Crystal & Space group & System & Method & Remark & Ionization potential [eV] \\
\hline
SnSi2N4 & P-3m1, #164 & (0001) surface & ML-r²SCAN & - & 6.60 \\
GeSb4S8 & F-43m, #216 & (100) surface & ML-r2SCAN+rVV10 & - & 5.41 \\
BiI3-type vanadium(III) bromide & - & (10-11) surface & ML-r2SCAN+rVV10 & - & 6.45 \\
EuLa2Te4 & P2/m & (012) surface & ML-r²SCAN & - & 4.02 \\
ZnBe3Se4 & R3m & (11-20) surface & ML-r2SCAN+rVV10 & - & 6.01 \\
LaPr3Ga4O12 & Pm, #6 & (010) surface & ML-r²SCAN & 4f levels left out & 6.19 \\
Ga2SiO5 & C2/c, #15 & (11-1) surface & ML-r2SCAN+rVV10 & - & 7.78 \\
Ga2GeS & I-42d, #122 & (110) surface & ML-r2SCAN+rVV10 & - & 5.22 \\
Ni13Fe2O16 & C2/m, #12 & (241) surface & ML-r²SCAN & - & 4.65 \\
CaV4O6 & C2/c, #15 & (001) surface & ML-r²SCAN & - & 2.62 \\
Ca(BF4)F & P4/n & (100) surface & ML-r2SCAN+U+rVV10 & - & 9.62 \\
Y6TeO12 & R-3, #148 & (11-20) surface & ML-r²SCAN & - & 4.59 \\
CuHf2O5 & P21, #4 & (010) surface & ML-r2SCAN+U & - & 6.71 \\
SbTaCl8 & Pnma, #62 & (001) surface & ML-r2SCAN+rVV10 & - & 7.86 \\
GeB2As4Se11 & C2, #5 & (22-1) surface & ML-r²SCAN & - & 5.48 \\
Cu3Nb2O8 & P-1 & (010) surface & ML-r²SCAN & - & 6.81 \\
Mg8Mn3VO12 & C2 & (10-1) surface & ML-r²SCAN & - & 2.42 \\
radium oxide & P63mc, #186 & (11-20) surface & ML-r²SCAN & - & 2.71 \\
Dion–Jacobson phase CsSr2Nb3O10 & - & (111) surface & ML-r2SCAN+rVV10 & - & 5.55 \\
YAl4N5 & R3m, #160 & (11-20) surface & ML-r²SCAN & - & 4.15 \\
Sr2AlSbO5 & Pc, #7 & (010) surface & ML-r²SCAN & - & 4.98 \\
Sr5Ti2N6 & P-1 & (112) surface & ML-r²SCAN & - & 2.08 \\
Dy3HgO2(O2)2 & C2, #5 & (10-1) surface & ML-r²SCAN & 4f levels left out & 5.50 \\
BaSi(AsO4)2 & C2/m, #12 & (010) surface & ML-r²SCAN & - & 7.99 \\
cesium metaborate & P21, #4 & (001) surface & ML-r²SCAN & - & 4.14 \\
Sr7I2F12 & P-3m1, #164 & (0001) surface & ML-r²SCAN & - & 7.00 \\
LiZn2InS4 & I-42m, #121 & (110) surface & ML-r2SCAN+rVV10 & - & 6.40 \\
Sr5Cr2N7 & P-1, #2 & (111) surface & ML-r²SCAN & - & 1.83 \\
copper molybdate & P21/c, #14 & (011) surface & ML-r²SCAN & - & 7.63 \\
SbAlSe2 & Pna21, #33 & (010) surface & ML-r²SCAN & - & 5.39 \\
C15H11NO3 & P-1, #2 & (010) surface & ML-r2SCAN+rVV10 & - & 5.29 \\
AuGaTeS & Cc & (11-1) surface & ML-r2SCAN+rVV10 & - & 5.76 \\